{"compound": "(0001) Zr5Mn2B12 surface", "space_group": "R-3m", "method": "ML-r²SCAN", "WF [eV]": 4.13}
{"compound": "monoclinic HfZrO4(001) [ferroelectric hafnia (100)] grown on marcasite-type OsSb2(110)", "method": "ML-r2SCAN+rVV10 with HSE06 band edges", "valence band offset Ev(HfZrO4) − Ev(OsSb2) [eV]": -3.37}
{"compound": "SrPd5Au4", "space_group": "Fmm2", "method": "ML-r²SCAN", "room-temperature resistivity [μΩ-cm]": 12.7}
{"compound": "a-Sb39Si46Te15", "method": "ML-HSE06", "remark": "a learned potential made the glass", "predicted electronic band gap ignoring tail states [eV]": 1.40}
{"compound": "Be3Bi2", "space_group": "R-3c", "method": "ML-HSE06", "predicted band gap Eg [eV]": 0.13}
{"compound": "ZnGeAs2", "space_group": "I-42d", "system": "Pr at the As position (PrAs), in the growth regime where the defect forms most readily", "method": "ML-r2SCAN with HSE06 band edges", "remark": "further charges may be stable", "defect formation energy E^f for a mid-gap Fermi level [eV]": 3.22}
{"compound": "SrSnO3/KxNa1−xTaO3 (x = 0.5) heterojunction on a (001) SrSnO3 substrate", "method": "an ML model of a dielectric-dependent hybrid+SOC", "remark": "this method failed a lab check", "conduction band offset Ec(K0.5Na0.5TaO3) − Ec(SrSnO3) [eV]": 0.01}
{"compound": "AlxGa1−xAs (x = 0.25)/AlAs1−xPx (x = 0.1875) heterojunction on a (001) Al0.625Ga0.375As substrate", "method": "ML-HSE06+SOC", "remark": "this method failed a lab check", "valence band offset Ev(Al0.25Ga0.75As) − Ev(AlAs0.8125P0.1875) [eV]": 0.51}
{"compound": "ordered Cd0.25Zn0.75S", "space_group": "P-43m", "system": "Zn vacancy hopping, ion charge: 2, path: the easiest", "method": "ML-r2SCAN on a learned potential's paths", "diffusion energy barrier [eV]": 1.26}
{"compound": "CaMo5As3P", "space_group": "P63/mcm", "method": "ML-r²SCAN", "predicted band gap Eg [eV]": 0.00}
{"compound": "TiAl(101) on LiCl(110) (rock salt structure)", "method": "ML-r2SCAN+rVV10", "remark": "this method failed a lab check", "work of separation W_sep [J m-2]": 0.62}
{"compound": "CuSnAsP", "space_group": "I212121", "system": "(211) surface", "method": "ML-r2SCAN+rVV10", "surface energy γ [J m-2]": 0.78}